Estimated by a model fitted to DFT

Mg2NF(101)/V2O5(001) by estimated r2SCAN+rVV10 → work of separation W_sep 0.83 J m⁻²
interface between NiAl(110) and LaScO3(010) by estimated r2SCAN+rVV10 (remark: this method failed a lab check: a work of adhesion's change between two substrates) → work of separation W_sep 1.5 J m⁻²
P6/mmm ZrB2(0001) on Im-3m Na(110) by estimated r2SCAN+rVV10 → work of separation W_sep 1.98 J m⁻²
Cmcm BaZnOS(110) on I4/mcm BaTe2(101) by estimated r2SCAN+rVV10 → work of separation W_sep 1 J m⁻²